RbAg2YCl8 (P-1) by ML-HSE06 hybrid DFT → estimated band gap 1.32 eV
Sr7LaV4BiO20 (P21/c) by ML-HSE06 hybrid DFT → estimated band gap 4.33 eV
Ca$_2$InCrTe$_5$ (Cmc2$_1$) by ML-HSE06 hybrid DFT → estimated band gap 0.75 eV
Rb2(SiN2)ICl (Cm) by ML-HSE06 hybrid DFT → estimated band gap 4.32 eV
AgScSeTe (P3m1) by ML-DD-r2SCANH with spin-orbit coupling → estimated band gap 1.39 eV
K2LaCeS4 (I-4m2) by ML-HSE06 hybrid DFT → estimated band gap 2.89 eV
Cs$_3$KAu$_2$H$_6$ (P$\bar{3}$m1) by ML-HSE06 hybrid DFT → estimated band gap 2.78 eV
Pt$_5$Ag$_2$Zr$_2$ (P$\bar{1}$) by ML-HSE06 hybrid DFT → estimated band gap 0.00 eV
Mg$_2$Ta$_2$VO$_8$ (C2/c) by ML-HSE06 hybrid DFT → estimated band gap 2.51 eV
Lu2Ge4O11 (C2/c) by ML-GW (G₀W₀@r2SCAN) → estimated band gap 6.23 eV
ScZr$_3$N (Pmn2$_1$) by ML-HSE06 hybrid DFT → estimated band gap 0.00 eV
La2S2IBr (C2/m) by ML-DD-r2SCANH with spin-orbit coupling → estimated band gap 4.12 eV